Machine-learning estimates, not calculations

Task: estimate the ML-predicted HSE06 result for Nb on Zn's site next to Sb on Zn's site in zinc-blende ZnSe (remark: shallow levels aren't counted).
Answer: +2/+1 thermodynamic level (from VBM) 1.51 eV

Q: What does ML-estimated HSE06 give for P occupying one Al site immediately neighbouring substitutional O on the As site in zinc-blende AlAs (F-43m) (remark: shallow levels aren't counted)?
A: The 0/-1 level relative to the VBM is 1.67 eV.

Task: estimate the ML-estimated HSE06 result for S on O's site next to S on O's site in bixbyite In2O3 (remark: shallow levels aren't counted).
Answer: +6/+4 ionization level above the VBM 0.43 eV

Task: estimate the ML-HSE06 result for the O-on-Zn substitution as a nearest neighbour of substitutional Al on the Zn site in wurtzite ZnO (P63mc) (remark: shallow levels aren't counted).
Answer: 0/-1 thermodynamic level (from VBM) 1.98 eV

Task: estimate the estimated HSE06 result for the 1NN complex of interstitial N with the Li-on-Ga substitution in wurtzite GaN (P63mc) (remark: shallow levels aren't counted).
Answer: ε(+1/0) − E_V 1.39 eV

Q: What does surrogate HSE06 give for the Ga_Si-Pd_Si complex in c-Si (remark: shallow levels aren't counted)?
A: The ε(+1/0) referenced to the valence band edge is 0.45 eV.

Task: estimate the surrogate HSE06 result for a Cu interstitial defect complexed with a vanadium interstitial defect in wurtzite beryllium oxide (remark: shallow levels aren't counted).
Answer: transition level above valence band (+4/+3) 2.13 eV

Task: estimate the estimated HSE06 result for a Na atom at an interstitial site beside substitutional Nb on the Hf sublattice in monoclinic HfO2 (remark: shallow levels aren't counted).
Answer: +2/+1 charge-state transition energy above the VBM 3.49 eV

Q: What does surrogate HSE06 give for an extra, interstitial iron atom beside a vacant arsenic site in zinc-blende GaAs (F-43m) (remark: shallow levels aren't counted)?
A: The energy of the +2/+1 transition above the valence band top is 0.14 eV.

Task: estimate the ML-HSE06 result for a fluorine interstitial beside a N_O substitution in rock-salt MgO (remark: shallow levels aren't counted).
Answer: transition level above valence band (0/-1) 2.4 eV

Q: What does estimated HSE06 give for a Li atom occupying an In site paired with a Sr atom occupying an In site in CuAu-I ordered InGaAs2 (an ordered alloy) (remark: shallow levels aren't counted)?
A: The ε(0/-1) − E_V is 0.08 eV.

Q: What does ML-predicted HSE06 give for the Ge_Cd substitutional defect paired with substitutional I on the Te site at nearest-neighbour distance in zinc-blende CdTe (remark: shallow levels aren't counted)?
A: The transition level above valence band (+3/+1) is 0.26 eV.

Q: What does ML-HSE06 give for a complex of boron substituting for silicon and a Zr_O substitution in ZrSiO4 (I41/amd) (remark: shallow levels aren't counted)?
A: The -1/-2 thermodynamic level (from VBM) is 6.01 eV.

Task: estimate the ML-HSE06 result for substitutional Al on the Zn sublattice next to Nb at a Zn site in zinc-blende ZnS (remark: shallow levels aren't counted).
Answer: thermodynamic charge transition level (+2/+1) from the valence band 2.12 eV

Task: estimate the ML-predicted HSE06 result for substitutional Te on the O sublattice next to a Na_i interstitial in tetragonal SrTiO3 (I4/mcm) (remark: shallow levels aren't counted).
Answer: +7/+5 level relative to the VBM 0.73 eV

Task: estimate the surrogate HSE06 result for the Te_P-Be_i pair in cubic GaP (remark: shallow levels aren't counted).
Answer: +3/+1 charge-state transition energy above the VBM 0.66 eV

Q: What does surrogate HSE06 give for F on S's site next to interstitial K in molybdenite (MoS2) (P63/mmc) (remark: shallow levels aren't counted)?
A: The ε(+1/0) above the valence band maximum is 0.78 eV.

Task: estimate the ML-HSE06 result for an extra C atom between lattice sites directly beside a single N atom replacing O in α-quartz GeO2 (P3121) (remark: shallow levels aren't counted).
Answer: ε(+3/+2) referenced to the valence band edge 0.12 eV

Q: What does ML-estimated HSE06 give for a Mg_Sc substitution beside iron on the scandium site in cubic Sc2O3 (remark: shallow levels aren't counted)?
A: The thermodynamic 0/-1 level above the valence band is 1.32 eV.

Q: What does ML-estimated HSE06 give for La at a Hf site paired with Mg on the Zr site in Hf0.5Zr0.5O2 in hafnia's polar orthorhombic form, with Hf and Zr in alternate (001) planes (remark: shallow levels aren't counted)?
A: The transition level above valence band (-1/-3) is 1.64 eV.

Task: estimate the estimated HSE06 result for a complex of P substituting for Al and the O vacancy at nearest-neighbour separation in α-Al2O3 (remark: shallow levels aren't counted).
Answer: transition level for -2/-3 relative to the VBM 7.05 eV

Task: estimate the surrogate HSE06 result for a single Hf atom replacing Cu adjacent to the H interstitial in Cu2O (Pn-3m) (remark: shallow levels aren't counted).
Answer: thermodynamic +1/0 level above the valence band 0.65 eV

Q: What does ML-predicted HSE06 give for the Mg_Si-V_Si complex in low quartz (SiO2) (remark: shallow levels aren't counted)?
A: The ε(-2/-4) above the valence band maximum is 5.88 eV.

Q: What does ML-HSE06 give for the first-neighbour pair formed by a single Cr interstitial and the Li_i defect in anatase TiO2 (remark: shallow levels aren't counted)?
A: The transition level above valence band (+5/+4) is 1.52 eV.

Task: estimate the estimated HSE06 result for a complex of Ni occupying one C site and O occupying one C site at nearest-neighbour separation in 4H-SiC (remark: shallow levels aren't counted).
Answer: ε(+3/+2) − E_V 0.19 eV

Q: What does ML-estimated HSE06 give for N on the Si sublattice as a nearest neighbour of an interstitial F atom in zinc-blende SiGe (an ordered alloy) (remark: shallow levels aren't counted)?
A: The E(-1/-2) − E_VBM is 0.99 eV.

Q: What does surrogate HSE06 give for the Cd_Zr-P_Zr complex in monoclinic ZrO2 (remark: shallow levels aren't counted)?
A: The ε(0/-1) − E_V is 1.12 eV.

Q: What does ML-predicted HSE06 give for a nearest-neighbor pair of Mg at a Si site and Cl replacing an O atom in HfSiO4 (I41/amd) (remark: shallow levels aren't counted)?
A: The thermodynamic +3/+2 level above the valence band is 0.15 eV.

Q: What does ML-HSE06 give for Mg occupying one Ca site adjacent to an interstitial Cr atom in CaF2 (Fm-3m) (remark: shallow levels aren't counted)?
A: The E(+1/0) − E_VBM is 6.3 eV.

Q: What does surrogate HSE06 give for Mg on In's site next to Sr on In's site in InGaZnO4 (P2/m) (an ordered alloy) (remark: shallow levels aren't counted)?
A: The 0/-1 ionization level above the VBM is 0.68 eV.

Task: estimate the ML-predicted HSE06 result for Mn at an interstitial site directly beside Mn on the Al sublattice in rhombohedral LaAlO3 (remark: shallow levels aren't counted).
Answer: +1/0 level, VBM-referenced 3.07 eV

Q: What does ML-predicted HSE06 give for the B-on-Y substitution and one Ti atom in place of a host Y atom on neighbouring sites in cubic Y2O3 (remark: shallow levels aren't counted)?
A: The thermodynamic +1/0 level above the valence band is 3.86 eV.